# Learned estimates of DFT results (not first-principles results)

ML-r2SCAN shifted to the HSE06 gap with spin–orbit coupling run on Ca2SnO3 in Immm finished: n_∞ = 2.41
ML-r2SCAN+rVV10 shifted to the HSE06 gap run on Na2GeTeO6 in R3 finished: n_∞ = 1.76